Estimated by a model fitted to DFT

With ML-predicted r²SCAN+rVV10, we obtain for a NbGa3(001)/barium hydride chloride (001) junction (remark: this method failed a lab check: work of separation) a work of separation of 0.47 J/m2.
Calculations on Pnma Ni2Si(100) on Fm-3m HfO2(110) with ML-predicted r²SCAN+rVV10 (remark: this method failed a lab check: work of separation) yield a work of separation of 1.76 J/m2.
With ML-predicted r²SCAN+rVV10, we obtain for a strontium metavanadate (001)/nickel bromide (0001) junction a work of separation of 0.23 J/m2.
Calculations on the interface between aluminum(001) and lanthanum aluminate (10−10) with ML-predicted r²SCAN+rVV10 (remark: this method failed a lab check: a work of adhesion's change between two substrates) yield a work of separation of 1.01 J/m2.